| Compound | Symmetry | Case | Theory | Remark | Result |
|---|---|---|---|---|---|
| Al3O5 | C2/m | O and Al on each other's sites, charge: 0 | ML-r²SCAN+rVV10 | - | energy required to interchange two atoms on nearby lattice sites 9.45 eV |
| tetragonal MgPd<sub>5</sub>Th | P4/mmm | - | ML-r2SCAN | - | Drude plasma energy ħΩ_p 4.19 eV |
| trigonal Ga<sub>2</sub>Ti<sub>6</sub>P | P-3m1 | (0001) slab | ML-r2SCAN | - | work function 3.85 eV |
| hexagonal La(0001)/cubic ZnS(110) | - | - | ML-r²SCAN+rVV10 with HSE06 band edges | this method failed a lab check | φ<sub>Bn</sub> 0.96 eV |
| Cs3Mg3Ag3Sb2S8 | P63 | - | ML-r²SCAN+rVV10 | - | hole eff. mass 2.01 m_e |
| amorphous Si<sub>0.94</sub>Ta<sub>0.06</sub>O<sub>2.03</sub> | - | - | ML-r²SCAN with HSE06's shift | a learned potential made the glass; this method failed a lab check | estimated optical band gap E<sub>g</sub> from the Tauc plot 6.37 eV |
| orthorhombic Rh<sub>2</sub>Sn<sub>4</sub>Ag<sub>2</sub>In<sub>7</sub>Rb | Imm2 | - | ML-r2SCAN | - | estimated E<sub>gap</sub> 0.00 eV |
| 1T-TaS<sub>2</sub>/MoS<sub>2</sub> monolayer | - | - | ML-r²SCAN+rVV10 | - | work of separation without relaxation 0.31 J/m² |